compound & symmetry & system & method & remark & result \\
\hline
a-Si₆₉C₂₆N₅ (at.%, density 2.526 g/cm³) & - & - & ML-r2SCAN+rVV10 & a learned potential made the glass & Young's modulus (Y) 170 GPa \\
BaTaO3 & Pm-3m & (100) surface & ML-DFT-r2SCAN & - & surface formation energy 1.23 J m⁻² \\
MgGa₂Se₄ (011̄2) surface & R3̄m & - & ML-DFT-r2SCAN & - & surface formation energy 0.34 J m⁻² \\
CsSe₃S₃ & P1 & - & ML-r2SCAN and r2SCAN+rVV10 & - & total (electronic + ionic) dielectric constant 6.9 \\
VI₂·2H₂O & P1̄ & - & ML-r2SCAN+U and HSE06 & - & ε_inf 3.34 \\
Tl₂GeS₄ & P1̄ & at 300 K & ML-r2SCAN+rVV10 & - & κ_L (isotopically pure) 0.43 W/(m·K) \\
CeRhIn5 & P4/mmm & (001) surface & ML-RPBE & - & DFT-RPBE adsorption energy E_ads of N -0.20 eV \\
ordered Mg₀.₇₅Cd₀.₂₅Te & P4̄m2 & F in an interstitial position (Fᵢ), in the growth that favours it most & ML-r2SCAN+rVV10 with HSE06 band edges & further charges may be stable & defect formation enthalpy with the Fermi energy at midgap 0.86 eV \\